Approximate values from a learned model:

ML-PBE0 run on triclinic Er₇GaTiSi₇O₂₈ in P1, no. 1 (remark: 4f levels left out) finished: estimated band gap = 6.05 eV
ML-r²SCAN run on rhombohedral Mn₂Ni₃As in R3̄m, no. 166 finished: plasma frequency = 3.30 eV
ML-r²SCAN run on hexagonal Sc₂AsSe(101̄0) in P6₃/mmc, no. 194 finished: work function = 3.73 eV
ML-r²SCAN run on Zr₃Mn on top of amorphous HfSiO₄ (remark: a learned potential made the glass; this method failed a lab check) finished: effective work function = 3.90 eV
ML-r²SCAN run on rhombohedral BaPd(SeO₄)₂ in R3̄, no. 148 finished: hole mass = 6.7 m_e
ML-r²SCAN run on Ti6ZrN2 in P42/mnm finished: phonon-limited resistivity at 300 K = 40.5 μΩ cm
ML-r2SCAN+rVV10 run on a-La₀.₅₁Al₀.₄₉O₁.₅ (remark: a learned potential made the glass) finished: density = 4.99 g/cm³
ML-r²SCAN run on monoclinic NaZr₃Cu₄SnAs₃O₂₀ in C2/c, no. 15 finished: shear modulus = 70 GPa
an ML model of the study of adsorption in HSE06+D4 (starting from r2SCAN's structures) run on monoclinic Ti₃WN₆(112) in Cm, no. 8 finished: adsorption energy of OH by HSE06+D4 = -0.03 eV
ML-r²SCAN run on cubic YTa₃Al₁₁PtRh(100) in Pm3̄m, no. 221 finished: work function = 4.04 eV
ML-r2SCAN+rVV10 run on orthorhombic Ca₂MgSb₂ in Cmc2₁, no. 36, temp. 300 K finished: isotopically pure lattice thermal conductivity = 1.87 W/(m K)
ML-PBEsol+SOC run on cubic LiNi₂Ge in Fm3̄m, no. 225 finished: phonon-limited resistivity at 300 K = 9.9 μΩ cm
an ML model of the study of adsorption in HSE06+D4 (starting from r2SCAN+rVV10's structures) run on tetragonal Pb₂BiInTeSe₃(001) in P4/n, no. 85 finished: adsorption energy of S by HSE06+D4 = 0.45 eV
ML-r2SCAN+rVV10 run on Bi₂Te₃ monolayer contacted by ZrN(100) finished: unrelaxed work of separation = 1.15 J/m²
an ML model of a dielectric-dependent hybrid+SOC run on AgNbO₃/Ba₀.₅Sr₀.₅GeO₃ on SrTiO₃(001) (remark: this method failed a lab check) finished: electron barrier from the first layer into the second = -1.22 eV
ML-r2SCAN+rVV10 run on a-Si₀.₇₁W₀.₁₈Al₀.₁₁O₂.₁₂₅ (remark: a learned potential made the glass) finished: density = 3.05 g/cm³
ML-HSE run on Ba3La2WO9 in P-3m1, (10-11) surface, from the bulk band edges finished: ionization energy = 4.98 eV
ML-HSE run on Al2SiO5 in Pnma finished: electronic permittivity = 2.72
ML-r²SCAN run on VPt on Ga₂AsP(110) finished: interface energy = 0.83 J/m²
ML-r²SCAN run on rhombohedral RhVAlNi₉ in R3m, no. 160 finished: bulk modulus = 225 GPa
ML-r²SCAN run on tetragonal RuRh₂Si₉ in P4/mmm, no. 123 finished: plasma frequency = 4.04 eV
ML-r2SCAN with HSE06 band edges run on monoclinic AuGeAs in C2, no. 5, As-site N, under the most favorable growth conditions for the defect (remark: further charges may be stable) finished: formation energy with Fermi level in mid gap = 2.83 eV
ML-r2SCAN+rVV10 run on Pd(111)/AlN(101̄0) interface (remark: this method failed a lab check) finished: work of separation = 2.64 J/m²
ML-r²SCAN run on hexagonal BAsO₄(213̄0) in P6₃cm, no. 185 finished: ionization energy = 8.90 eV